Estimated by a model fitted to DFT

Crystal  Space group  System  Theory  Remark  Result
beta-Ga$_{2}$O$_{3}$  C2/m  iron–germanium defect pair ($\mathrm{Fe_{i}}$–$\mathrm{Ge_{Ga}}$)  ML-predicted hybrid DFT (HSE06)  -  E$_{bind}$ (positive = bound) for Fermi level at the conduction band minimum -0.01 eV
Si  -  chromium–cobalt defect pair ($\mathrm{Cr_{i}}$–$\mathrm{Co_{i}}$)  estimated hybrid DFT (HSE06)  -  E$_{bind}$ (positive = bound) for $\mathrm{Co_{i}}^{0}$ + $\mathrm{Cr_{i}}^{+}$ -> ($\mathrm{Co_{i}}$–$\mathrm{Cr_{i}}$)$^{+}$ 0.58 eV
alpha-Al$_{2}$O$_{3}$  -  nitrogen–chlorine defect pair ($\mathrm{N_{i}}$–$\mathrm{Cl_{O}}$)  ML-hybrid DFT (HSE06)  -  E$_{bind}$ (positive = bound) for $\mathrm{Cl_{O}}^{+}$ + $\mathrm{N_{i}}^{-}$ -> ($\mathrm{Cl_{O}}$–$\mathrm{N_{i}}$)$^{0}$ 0.72 eV
GaN  -  tin–fluorine defect pair (SnGa–FN)  estimated hybrid DFT (HSE06)  -  E$_{bind}$ (positive = bound) for $\mathrm{F_{N}}^{0}$ + $\mathrm{Sn_{Ga}}^{+}$ -> ($\mathrm{F_{N}}$–$\mathrm{Sn_{Ga}}$)$^{+}$ 1.11 eV
3C-SiC  -  germanium–boron defect pair (GeSi–BSi)  ML-estimated hybrid DFT (HSE06)  -  E$_{bind}$ (positive = bound) for $\mathrm{B_{Si}}^{0}$ + $\mathrm{Ge_{Si}}^{0}$ -> ($\mathrm{B_{Si}}$–$\mathrm{Ge_{Si}}$)$^{0}$ 0 eV
2H-MoS$_{2}$  -  oxygen–vacancy defect pair ($\mathrm{O_{i}}$–$\mathrm{Va_{S}}$)  ML-predicted hybrid DFT (HSE06)  -  E$_{bind}$ (positive = bound) for $\mathrm{Va_{S}}^{-}$ + $\mathrm{O_{i}}^{0}$ -> ($\mathrm{Va_{S}}$–$\mathrm{O_{i}}$)$^{-}$ 1.02 eV
m-ZrO$_{2}$  -  zirconium–oxygen divacancy (VZr–VO)  estimated hybrid DFT (HSE06)  shallow levels aren't counted  E(3−/2−) - E$_{VBM}$ 4.97 eV
o-HfO$_{2}$  Pca2$_{1}$  vacancy–tungsten defect pair (VHf–WHf)  surrogate hybrid DFT (HSE06)  shallow levels aren't counted  E(0/+) - E$_{VBM}$ 1.54 eV
hexagonal La$_{2}$O$_{3}$  P$\bar{3}$m1  nickel interstitial migration, q=+1  surrogate DFT (r2SCAN)  -  migration barrier 0.67 eV
α-quartz SiO$_{2}$  P3$_{2}$21  nitrogen interstitial migration, q=+3  surrogate DFT (r2SCAN)  -  migration barrier 1.22 eV
CuAu-I ordered In$_{0.5}$Ga$_{0.5}$As  -  tin–oxygen defect pair (SnIn–OAs), alloy in an ordered configuration  ML-hybrid DFT (HSE06)  -  E$_{bind}$ (positive = bound) for $\mathrm{O_{As}}^{+}$ + $\mathrm{Sn_{In}}^{+}$ + 2 e⁻ -> ($\mathrm{O_{As}}$–$\mathrm{Sn_{In}}$)$^{0}$ 0.25 eV
ordered Hf$_{0.5}$Zr$_{0.5}$O$_{2}$  Pc  lithium–tellurium defect pair ($\mathrm{Li_{i}}$–$\mathrm{Te_{O}}$), alloy in an ordered configuration  ML-estimated hybrid DFT (HSE06)  -  E$_{bind}$ (positive = bound) for $\mathrm{Te_{O}}^{0}$ + $\mathrm{Li_{i}}^{-}$ -> ($\mathrm{Te_{O}}$–$\mathrm{Li_{i}}$)$^{-}$ 0.75 eV
rhombohedral LaAlO3  R-3c  Nb on Al's site next to W on Al's site  estimated hybrid DFT (HSE06)  -  E$_{bind}$ (positive = bound) for $\mathrm{Nb_{Al}}^{0}$ + $\mathrm{W_{Al}}^{0}$ -> ($\mathrm{Nb_{Al}}$–$\mathrm{W_{Al}}$)$^{0}$ 0.5 eV
AlN  -  zinc–indium defect pair (ZnAl–InAl)  ML-predicted hybrid DFT (HSE06)  shallow levels aren't counted  E(−/0) - E$_{VBM}$ 0.95 eV
cubic Sc$_{2}$O$_{3}$  Ia$\bar{3}$  vacancy–cadmium defect pair (VSc–CdSc)  surrogate hybrid DFT (HSE06)  -  E$_{bind}$ (positive = bound) for $\mathrm{Cd_{Sc}}^{-}$ + $\mathrm{Va_{Sc}}^{3-}$ -> ($\mathrm{Cd_{Sc}}$–$\mathrm{Va_{Sc}}$)$^{4-}$ -0.64 eV
Cu$_{2}$O  Pn$\bar{3}$m  chromium–fluorine defect pair ($\mathrm{Cr_{i}}$–$\mathrm{F_{O}}$)  ML-estimated hybrid DFT (HSE06)  -  E$_{bind}$ (positive = bound) for $\mathrm{F_{O}}^{-}$ + $\mathrm{Cr_{i}}^{+}$ -> ($\mathrm{F_{O}}$–$\mathrm{Cr_{i}}$)$^{0}$ 1.11 eV